Neural-network predictions for real and hypothetical materials

Calculations on La2O6Pu (space group Immm, #71) with ML-r2SCAN+U (remark: without LO-TO splitting) yield an ω_max(Γ) of 604 1/cm.
With ML-r2SCAN+U, we obtain for MgZnFeTeO6 (space group Pna21) a modulus of rigidity of 55 GPa.
Calculations on AuPd4Ta (space group C2/m, #12) with ML-DFT (r2SCAN) yield a bulk elastic modulus of 201 GPa.
Calculations on a C5H11N3S(110) slab (space group P21/c, #14) with ML-r2SCAN+rVV10 yield an E_vac − E_VBM of 5.22 eV.
With ML-BEEF-vdW, on RPBE's structures, we obtain for the (310) surface of Hf3NbO (space group Pm-3m) an E_ads(H) from BEEF-vdW of -0.89 eV.
With ML-r2SCAN+rVV10, we obtain for CH5MnO4P (space group Pnma, #62) a hole effective mass mh* of 16.4 m0.
With ML-r2SCAN+rVV10, we obtain for EuNdTe3 (space group Cmcm, #63) a bulk elastic modulus of 46.4 GPa.
With ML-hybrid DFT (HSE06), we obtain for Sr2PtIrSb2 (space group P-6m2) an estimated VBM–CBM gap of 0.00 eV.
With ML-r2SCAN+rVV10, we obtain for rock salt-structured KBr(110) with a Cu3Au(111) overlayer (remark: this method failed a lab check) a work of separation of 0.47 J m-2.
Calculations on an In0.1875Ga0.8125As0.625Sb0.375/Al0.0625Ga0.9375As0.875Sb0.125 heterostructure on a (001) GaSb substrate with ML-HSE06+SOC (remark: this method failed a lab check) yield a hole barrier from In0.1875Ga0.8125As0.625Sb0.375 into Al0.0625Ga0.9375As0.875Sb0.125 of 0.04 eV.
With ML-r2SCAN+U, we obtain for CaCo8LaO14Ra2 (space group P1, #1) a hole effective mass mh* of 9.8 m0.
Calculations on a Si0.875Ge0.03125Sn0.09375/Ge0.75Si0.25 heterostructure on a (110) Si0.96Ge0.04 substrate with ML-HSE06+SOC (remark: this method failed a lab check) yield an electron barrier from Si0.875Ge0.03125Sn0.09375 into Si0.25Ge0.75 of 0.27 eV.